Surrogate-model predictions

Compound & Functional & Remark & Work of separation [J/m^2] \\
\hline
orthorhombic Pt$_3$Ge$_2$(001)/orthorhombic Y$_4$C$_5$(010) interface & ML-estimated r²SCAN+rVV10 & - & 2.26 \\
orthorhombic La$_3$TaO$_7$(100)/orthorhombic NaMgF$_3$(101) interface & ML-estimated r²SCAN+rVV10 & - & 0.83 \\
Pm-3m ScPt(110) on I41/amd ScVO4(101) & ML-estimated r²SCAN+rVV10 & this method failed a lab check: work of separation & 1.94 \\
hexagonal Hf$_5$Al$_3$N(10-10)/tetragonal MgGeAs$_2$(110) interface & ML-estimated r²SCAN+rVV10 & this method failed a lab check: work of separation & 2.17 \\
R-3m Y2C(10-14) on Cmcm La3TaO7(001) & ML-estimated r²SCAN+rVV10 & this method failed a lab check: work of separation & 2.13 \\
rhombohedral AgScO$_2$(01-12)/cubic RuSi(110) interface & ML-estimated r²SCAN+rVV10 & - & 1.56 \\
cubic PrH$_2$(110)/cubic MgAl$_2$O$_4$(100) interface & ML-estimated r²SCAN+rVV10 & this method failed a lab check: work of separation & 1.92 \\
tetragonal Ta$_5$Si$_3$(101)/cubic ScNiBi(110) interface & ML-estimated r²SCAN+rVV10 & this method failed a lab check: work of separation & 2.68 \\
cubic YMg(100)/cubic YNiSb(110) interface & ML-estimated r²SCAN+rVV10 & this method failed a lab check: work of separation & 2.22 \\
hexagonal Hf(10-10)/orthorhombic Hf$_3$AlN(001) interface & ML-estimated r²SCAN+rVV10 & - & 3.75 \\
I4/mmm TiAl3(112) on P63/mmc NiAs(10-10) & ML-estimated r²SCAN+rVV10 & - & 2.21 \\
Fm-3m LaH2(111) on P63/mmc GaS(0001) & ML-estimated r²SCAN+rVV10 & this method failed a lab check: work of separation & 0.73 \\